A fitted model's guesses for known or invented materials (not simulated directly).

ML-r2SCAN meta-GGA run on ScCa9Pd2 in P4/mmm finished: reflectance (λ = 450 nm) = 53 %
ML-r²SCAN+rVV10 run on Sr4P2O in Cmce, orthorhombic, (010) slab finished: predicted E_gap at the surface = 1.1 eV
ML-r2SCAN meta-GGA run on Ca6PdGa2 in P-62m finished: imaginary dielectric function ε_2 (interband only) at 0.5 eV = 59
ML-r²SCAN shifted to the HSE06 gap run on Sr3CaTa2O9 in P2_1/c, monoclinic finished: predicted absorption onset energy minus bandgap = 0.22 eV
ML-r2SCAN meta-GGA run on La2RuGa in P2_1/m, monoclinic finished: total solar absorptance of an opaque surface = 40 %
ML-r²SCAN+rVV10 run on film of tetragonal YSi2 (103) on TiO2 (101) (I4_1/amd) finished: interface dipole Δ = -0.8 eV
ML-r²SCAN+U shifted to the HSE06 gap run on RaTi2O5 in Cmcm, orthorhombic finished: Abbe no. = 25
ML-r2SCAN meta-GGA run on BPt6Zn in P4/mmm finished: θ_D = 287 K